Estimates, from a fitted model

For each compound: ML-estimated electrical resistivity [μΩ cm]; ML-estimated bulk modulus B [GPa]
zinc nickel selenide ZnNi$_{2}$Se$_{2}$ 80 72
Al-Pd compound AlPd$_{3}$ 17.8 170
Ti$_{2}$BCo 46.7 180
La0.87Lu0.13As [Fm-3m] 293 80
EuPd$_{2}$Si$_{1.9}$Ge$_{0.1}$ 47.5 110
Tl2Mo3N 85 120
chromium manganese telluride Cr$_{2}$MnTe$_{4}$ 672 42
Gd-Lu-Pd compound Gd$_{8}$LuPd$_{4}$ 147 58
Yb-Ga-Pb compound Yb$_{2}$Ga$_{2}$Pb 55 58
Ba$_{0.95}$Ca$_{0.05}$FeNiAs$_{2}$ 84 64
Lu-Pd-In compound Lu$_{11}$Pd$_{4}$In$_{9}$ 48.1 80
Fe-Ru compound Fe$_{0.8}$Ru$_{0.2}$ 26.3 170
lanthanum chromium telluride LaCr$_{6}$Te$_{8}$ 512 51
Zr3Ni2 [C2/m] 111 120
Al$_{0.93}$B$_{0.74}$Cu$_{1.26}$ 15.1 140
Pr$_{2}$Ge$_{4}$Ir$_{3}$ 115 140